Machine-learning estimates, not calculations

At the ML-predicted r2SCAN+rVV10 level, the Fm-3m Au(110)/Pm-3m SrHg(110) interface shows an interface separation energy of 2.53 J m⁻².
According to ML-predicted r2SCAN+rVV10, Cmcm ScGe(010) on Fd-3m Si(110) (remark: this method failed a lab check: work of separation) has an interface separation energy of 2.04 J m⁻².
According to ML-predicted r2SCAN+rVV10, C2/m Nb6C5(11-1) on Fm-3m NbN(100) has an interface separation energy of 3.16 J m⁻².
At the ML-predicted r2SCAN+rVV10 level, the Pm-3m ScPt(110)/Fm-3m NaBr(110) interface (remark: this method failed a lab check: work of separation) shows an interface separation energy of 0.65 J m⁻².
According to ML-predicted r2SCAN+rVV10, the I4/mcm Hf2Ge(112)/P6322 BaAl2O4(0001) interface (remark: this method failed a lab check: work of separation) has an interface separation energy of 2.2 J m⁻².
According to ML-predicted r2SCAN+rVV10, the Fd-3m LuRh2(111)/P-62m Pd2Ge(10-10) interface has an interface separation energy of 3.47 J m⁻².
At the ML-predicted r2SCAN+rVV10 level, the I41md TaP(101)/I-42d AgGaTe2(101) interface (remark: this method failed a lab check: work of separation) shows an interface separation energy of 1.56 J m⁻².
At the ML-predicted r2SCAN+rVV10 level, the I-4 Cu2ZnSnS4(001)/Pm-3m SrTiO3(100) interface shows an interface separation energy of 1.16 J m⁻².